Surrogate-model predictions for materials that may not exist (not calculations):

Calculations on amorphous Zr12As10Se78 with ML-r2SCAN+rVV10 (remark: a learned potential made the glass) yield a tensile modulus of 17 GPa.
With ML-r2SCAN+U and HSE06, we obtain for FeAcO3 (Pnma) a total (electronic + ionic) dielectric constant of 31.
Calculations on Cr5O12 (Pbcn) with ML-r2SCAN+U yield a predicted bandgap energy of 1.8 eV.
Calculations on the Ca2N/α-Ga2O3(0001) interface with ML-r2SCAN with HSE06 band edges (remark: this method failed a lab check) yield a ΦBn of 0.0 eV.
With ML-r2SCAN, we obtain for the (001) surface of CoAlB (I-4m2) a surface formation energy of 1.7 J/m^2.
With an ML model of a calculation of effective masses (r2SCAN on HSE06's structure, without spin-orbit coupling), we obtain for Mg2HgS3 (Fdd2) a ⟨mh*⟩ of 1.5 m₀.
Calculations on glassy GeTe (atomic ratio Ge:Te = 22:78) with ML-r2SCAN+D3 (remark: a learned potential made the glass) yield an energy of formation of 0.1 eV/atom.
Calculations on amorphous Si69La31 oxynitride with 32% N with ML-r2SCAN (remark: a learned potential made the glass) yield an energy of formation of -2.5 eV/atom.
With ML-r2SCAN, we obtain for Ba2PtSe (R-3m) a hole eff. mass of 1.1 m₀.
With ML-r2SCAN+D3, we obtain for glassy SbSe (atomic ratio Sb:Se = 16:84) (remark: a learned potential made the glass) an energy of formation of 0.0 eV/atom.
Calculations on TlCl(110) [Pm-3m] on a Si(100) [Fd-3m] substrate, fit 2 with ML-r2SCAN+rVV10 with HSE06 band edges yield a ΔEv (TlCl relative to Si) of -1.6 eV.
Calculations on In2Sr2S5 (C2/m) (evaluated at temperature T = 300 K) with ML-r2SCAN yield a κL (isotopically pure) of 1.7 W/(m·K).